All results below come from a machine-learned surrogate that estimates what the named method would give; none is a calculation or measurement. Some random noise has been added.

For the Pt(111)/LiCl(110) (rock salt structure) interface with 5.5 atoms of Cl per square nanometre (remark: not checked against measurements), surrogate r2SCAN gives the relaxed separation energy per unit area as about 0.3 J/m2.
We report the surrogate r2SCAN+rVV10 impurity-modified work of separation for a layer of Li(110) on a substrate of TaN-ended ε-Fe2N-type Ta2N(-12-11) with C at 1.17 monolayer coverage sandwiched between them (remark: this method has passed no lab check, and failed one on pairs that react) as 2.7 J/m².
When a film of Bi(0001) on bixbyite-type Sc2O3(110) with 5.1e14 atoms/cm² of B at the interface (remark: this method failed a lab check: a work of adhesion's change between two substrates) is treated with surrogate r2SCAN+rVV10, the relaxed work of separation (impurity left on the energetically preferred surface) is 0.4 J/m².
We report the surrogate r2SCAN minimum segregation energy (interface minus semiconductor interior, at the most favourable site) for Sn substituting for Si at the interface of Si(110) with an overlayer of YPt2 (remark: an idealized interface) as -0.1 eV.
The surrogate r2SCAN+rVV10 relaxed work of separation (impurity left on the energetically preferred surface) for Sr-ended SrVO3(001) (cubic perovskite structure) coated with Ga(010), with 4.1e14 H atoms per square centimetre at the boundary (remark: this method has passed no lab check, and failed one on pairs that react) is about 0.9 J/m².
System: the Ag interstitial next to N at an interstitial site in Si3N4 (P63/m); functional: surrogate HSE06; defect-pair binding energy (all species neutral, positive for attraction): 3.5 eV.
The short answer is that the surrogate r2SCAN work of adhesion (energy per area to part the interface into relaxed surfaces, leaving the impurity where the energy is lower) for the Mo(110)/anti-anatase-type Mo2N(001) boundary decorated with an amount of H equivalent to 0.81 ML (remark: not checked against measurements) is about 2.40 J/m².
Our surrogate r2SCAN+rVV10 estimate of the work of separation (relaxed separated slabs minus the joined interface, per unit area, with the impurity on its preferred side) for RuAl(110) on YF3(001) (β-YF3 structure) with 1/2 ML of P trapped beneath the film (remark: this method failed a lab check: a work of adhesion's change between two substrates) is about 0.3 J/m2.
The entry for WS2 (P63/mmc) containing Mg at a site normally held by W and the Se-on-S substitution as nearest neighbours records the surrogate HSE06 binding energy (drop in energy from two distant neutral defects to one neutral pair) as -0.1 eV.
